ML-DFT (r2SCAN) predicts that the (0 0 1) face of tetragonal Ag1 Hg1 K1 O2 (space group P4/nmm) has a surface energy of 0.3 J/m².

ML-DFT (r2SCAN) predicts that the (1 0 0) face of orthorhombic Al6 Ca2 Pt3 Sn8 (space group Cmcm) has a surface energy of 0.7 J/m².

ML-r²SCAN+U predicts that the (1 1 2) face of tetragonal Ba1 Cl3 F4 Mn1 Na2 (space group I-4m2) has a surface energy of 0.3 J/m².

ML-DFT (r2SCAN) gives the (0001) face of trigonal Bi1 F6 Hg1 Na1 (space group P3) a surface energy of 0.4 J/m².

ML-DFT (r2SCAN) gives the (011) surface of Ac4AlZn22Ni5 (space group Amm2) a surface energy of 1.1 J/m².

ML-DFT (r2SCAN) predicts that the (1 0 -1) face of monoclinic Cu1 Ge2 Mg2 (space group C2/m) has a surface energy of 0.8 J/m².

ML-DFT (r2SCAN) predicts that the (1 0 -1) face of monoclinic Ag3 As2 Cs2 Sb2 Th1 (space group C2) has a surface energy of 0.4 J/m².

ML-DFT (r2SCAN) gives the (1 0 2) face of monoclinic Bi2 O9 Ti3 (space group P21/m) a surface energy of 0.8 J/m².